Machine-learning estimates, not calculations

Task: estimate the surrogate HSE06 result for the O–La complex (O(i)–La(Hf)) in HfO2 (hafnium(IV) oxide) [Pca2_1, #29].
Answer: binding energy (E_F at the CBM, positive = bound) 0.37 eV